Approximate values from a learned model for materials that may not exist (not calculations)

With ML-r2SCANh, we obtain for La₃CuO₅ (lanthanum copper oxide) (P2₁/c) a static εr of 20.